Hf7Pb2C6 (P63/mmc); ML-r²SCAN+rVV10; bulk modulus B0: 165 GPa
Al3Sc (111) on Pt-terminated PtCoO2 (0001); ML-r²SCAN+rVV10 (remark: this method failed a lab check); work of separation W_sep: 5.70 J/m²
BaPdAs (#198), neutral point defect V_Ba, Ba-rich; ML-r2SCAN; defect formation energy: 3.46 eV
Tl4TiO4 (#14), (100) surface plane; ML-r²SCAN+rVV10; ionization potential (IP): 5.04 eV
NaPuO2(PO4) (#2); ML-HSE06; estimated band gap: 3.30 eV
Ba2Fe2TaN5 (#4); ML-r2SCAN; formation energy: -0.82 eV/atom
ordered Hf0.25Zr0.75O2 (#121), point defect H_i, in the growth environment that most promotes this defect; ML-r²SCAN with HSE06 band edges (remark: further charges may be stable); formation energy with the Fermi level at midgap: 1.14 eV
AlRhSe3 (#160), (11-20) surface plane; ML-r2SCAN; surface formation energy: 0.97 J/m²
Nb8Pd (#139); ML-r2SCAN; bulk modulus B0: 184 GPa
ML Bi2Te3 on a Zn (0001) electrode; ML-r²SCAN+rVV10; Wad (unrelaxed): 0.45 J/m²
CaCo3N4 (#221), neutral point defect V_N, N-rich; ML-r2SCAN; defect formation energy: -0.38 eV
amorphous AlO0.586N0.61; ML-r²SCAN with HSE06's shift (remark: a learned potential made the glass; this method failed a lab check); estimated optical gap E_opt from Tauc extrapolation: 4.11 eV